Surrogate-model predictions

{"formula": "TiAl (101)/RuO₂ (110) (rutile type)", "xc": "surrogate r2SCAN+rVV10", "remark": "this method has passed no lab check, and failed one on pairs that react", "interface separation energy [J m-2]": 4.63}
{"formula": "I-4 Zr₃Te (100)/F-43m GaAs (100) junction", "xc": "surrogate r2SCAN+rVV10", "remark": "this method failed a lab check: work of separation", "work of separation per unit area [J m-2]": 3.07}
{"formula": "P-62m Pd2Si(10-10) on Pnma MoGe2(001)", "xc": "surrogate r2SCAN+rVV10", "work of separation per unit area [J m-2]": 3.98}
{"formula": "Cmcm NiB (110)/C2/m Zn₂V₂O₇ (110) junction", "xc": "surrogate r2SCAN+rVV10", "remark": "this method failed a lab check: work of separation", "work of separation per unit area [J m-2]": 1.42}